* NaAcZr3GeO10 in P4/nmm: ML-DFT (r2SCAN) elastic constant (C11) 271 GPa